A fitted model's guesses (not calculations).

When P_Si in silicon(IV) selenide (space group Ibam) (in the growth environment that most promotes this defect) is calculated with ML-r²SCAN+rVV10 with HSE06 band edges (remark: further charges may be stable), the defect formation energy at the valence band maximum (q = -1) is 2.60 eV.
When F vacancy in Cs2SmF5 (space group Pnma) (in the growth that favours it most) is calculated with ML-r²SCAN with HSE06 band edges (remark: further charges may be stable), the defect formation energy at the valence band maximum (q = -1) is 8.88 eV.
When interstitial Cr in SrCr2S4 (space group Fddd) (in the growth that favours it most) is calculated with ML-r²SCAN with HSE06 band edges (remark: further charges may be stable), the defect formation energy at the valence band maximum (q = -1) is 3.95 eV.
When Hᵢ in Te₂S₃ (space group P1) (in the growth environment that most promotes this defect) is calculated with ML-r²SCAN with HSE06 band edges (remark: further charges may be stable), the defect formation energy at the valence band maximum (q = -1) is 1.88 eV.
We ran ML-r²SCAN+rVV10 with HSE06 band edges on Mg_Y in CuYTe₂ (space group P3m1) (in the growth environment that most promotes this defect) (remark: further charges may be stable) and found that its defect formation energy at the valence band maximum (q = -1) is 0.61 eV.
We ran ML-r²SCAN with HSE06 band edges on Hᵢ in Ga₃NdCaS₇ (space group P2₁) (in the growth environment that most promotes this defect) (remark: further charges may be stable) and found that its defect formation energy at the valence band maximum (q = -1) is 3.55 eV.
When interstitial In in InGa2P3 (space group I-4m2) (in the growth that favours it most) is calculated with ML-r²SCAN+rVV10 with HSE06 band edges (remark: further charges may be stable), the defect formation energy at the valence band maximum (q = -1) is 6.25 eV.
When F_S in germanium(II) sulfide (space group Pnma) (in the growth environment that most promotes this defect) is calculated with ML-r²SCAN+rVV10 with HSE06 band edges (remark: further charges may be stable), the defect formation energy at the valence band maximum (q = -1) is 2.67 eV.
When Se_Ga in Ga₂BaSe₄ (space group Fddd) (in the growth environment that most promotes this defect) is calculated with ML-r²SCAN with HSE06 band edges (remark: further charges may be stable), the defect formation energy at the valence band maximum (q = -1) is 2.97 eV.
We ran ML-r²SCAN with HSE06 band edges on Hᵢ in WSrBa₂O₆ (space group R-3) (in the growth environment that most promotes this defect) (remark: further charges may be stable) and found that its defect formation energy at the valence band maximum (q = -1) is 5.88 eV.
When Li on Cd's site in Cu2CdSiTe4 (space group I-42m) (in the growth that favours it most) is calculated with ML-r²SCAN+rVV10 with HSE06 band edges (remark: further charges may be stable), the defect formation energy at the valence band maximum (q = -1) is 0.55 eV.
When Cr_Ti in TiGeO₄ (space group Cmmm) (in the growth environment that most promotes this defect) is calculated with ML-r²SCAN with HSE06 band edges (remark: further charges may be stable), the defect formation energy at the valence band maximum (q = -1) is 1.96 eV.
We ran ML-r²SCAN+rVV10 with HSE06 band edges on Ga_Bi in Bi₄Au₃Y₃ (space group I-43d) (in the growth environment that most promotes this defect) (remark: further charges may be stable) and found that its defect formation energy at the valence band maximum (q = -1) is 1.45 eV.
We ran ML-r²SCAN with HSE06 band edges on As on Te's site in FeTe2 (space group Pnnm) (in the growth that favours it most) (remark: further charges may be stable) and found that its defect formation energy at the valence band maximum (q = -1) is 0.86 eV.
We ran ML-r²SCAN with HSE06 band edges on interstitial H in Be2SnGeAs4 (space group I-4) (in the growth that favours it most) (remark: further charges may be stable) and found that its defect formation energy at the valence band maximum (q = -1) is 2.91 eV.
We ran ML-r²SCAN with HSE06 band edges on O_As in MgSiAsP (space group Cc) (in the growth environment that most promotes this defect) (remark: further charges may be stable) and found that its defect formation energy at the valence band maximum (q = -1) is 3.72 eV.
When O_Se in antimony(III) selenide (space group C2/m) (in the growth environment that most promotes this defect) is calculated with ML-r²SCAN+rVV10 with HSE06 band edges (remark: further charges may be stable), the defect formation energy at the valence band maximum (q = -1) is 1.84 eV.
We ran ML-r²SCAN+rVV10 with HSE06 band edges on N_Te in aluminium monotelluride (space group R3m) (in the growth environment that most promotes this defect) (remark: further charges may be stable) and found that its defect formation energy at the valence band maximum (q = -1) is 2.86 eV.
We ran ML-r²SCAN+rVV10 with HSE06 band edges on Hᵢ in Zn₂CdMgTe₄ (space group I-42m) (in the growth environment that most promotes this defect) (remark: further charges may be stable) and found that its defect formation energy at the valence band maximum (q = -1) is 3.14 eV.
When Sn vacancy in SnIn2Te4 (space group Fddd) (in the growth that favours it most) is calculated with ML-r²SCAN+rVV10 with HSE06 band edges (remark: further charges may be stable), the defect formation energy at the valence band maximum (q = -1) is 1.15 eV.
When Oᵢ in calcium molybdenum oxide (space group P2/c) (in the growth environment that most promotes this defect) is calculated with ML-r²SCAN with HSE06 band edges (remark: further charges may be stable), the defect formation energy at the valence band maximum (q = -1) is 5.75 eV.
We ran ML-r²SCAN+rVV10 with HSE06 band edges on N_O in SnTiO₃ (space group P2₁/m) (in the growth environment that most promotes this defect) (remark: further charges may be stable) and found that its defect formation energy at the valence band maximum (q = -1) is 3.12 eV.
When C on As's site in BaGe2As2 (space group P42mc) (in the growth that favours it most) is calculated with ML-r²SCAN+rVV10 with HSE06 band edges (remark: further charges may be stable), the defect formation energy at the valence band maximum (q = -1) is 3.14 eV.
When P_Cr in NpCrLiS₄ (space group Imma) (in the growth environment that most promotes this defect) is calculated with ML-r²SCAN+rVV10 with HSE06 band edges (remark: further charges may be stable), the defect formation energy at the valence band maximum (q = -1) is 3.24 eV.
We ran ML-r²SCAN with HSE06 band edges on interstitial O in CaTaVIn2O9 (space group I-4) (in the growth that favours it most) (remark: further charges may be stable) and found that its defect formation energy at the valence band maximum (q = -1) is 5.15 eV.
We ran ML-r²SCAN with HSE06 band edges on Oᵢ in calcium metaantimonate (space group P4₂/mnm) (in the growth environment that most promotes this defect) (remark: further charges may be stable) and found that its defect formation energy at the valence band maximum (q = -1) is 6.35 eV.
When N_O in hafnium dioxide (space group P2₁/c) (in the growth environment that most promotes this defect) is calculated with ML-r²SCAN with HSE06 band edges (remark: further charges may be stable), the defect formation energy at the valence band maximum (q = -1) is 4.21 eV.
When Bi_S in PdBaS₂ (space group Cmcm) (in the growth environment that most promotes this defect) is calculated with ML-r²SCAN+rVV10 with HSE06 band edges (remark: further charges may be stable), the defect formation energy at the valence band maximum (q = -1) is 3.08 eV.
We ran ML-r²SCAN with HSE06 band edges on Hᵢ in Pt₂BaS₃ (space group P4₁2₁2) (in the growth environment that most promotes this defect) (remark: further charges may be stable) and found that its defect formation energy at the valence band maximum (q = -1) is 3.21 eV.
When F_O in perovskite lanthanum lutetium oxide (in the growth environment that most promotes this defect) is calculated with ML-r²SCAN with HSE06 band edges (remark: further charges may be stable), the defect formation energy at the valence band maximum (q = -1) is 6.85 eV.
We ran ML-r²SCAN with HSE06 band edges on a Tm-on-Cu substitution in Cu3SbSe3 (space group Pnma, No. 62) (under the most favorable growth conditions for the defect) (remark: further charges may be stable) and found that its defect formation energy at the valence band maximum (q = -1) is 4.00 eV.
When Ce_Zn in barium zinc niobium oxide (space group P-3m1) (in the growth environment that most promotes this defect) is calculated with ML-r²SCAN with HSE06 band edges (remark: further charges may be stable), the defect formation energy at the valence band maximum (q = -1) is 5.96 eV.